1. Hg3B2O6 (space group R-3c, no. 167), substitutional beryllium impurity at the boron site: ML-r²SCAN with HSE06 band edges (remark: further charges may be stable) E(0/-) - E_VBM 1.12 eV
2. two-layer VO(OH)2 slab: ML-r²SCAN+rVV10 (remark: this method failed a lab check) ideal work of separation 0.933 J/m^2
3. grossite CaAl4O7 (100) covered by cubic LiBr (100): ML-r²SCAN+rVV10 with HSE06 band edges valence band offset (LiBr relative to CaAl4O7) 0.94 eV
4. Hf7Ba2O16 (space group R-3, no. 148): ML-r2SCAN orientation-averaged linear expansion coefficient α(300 K) 7.0 ppm/°C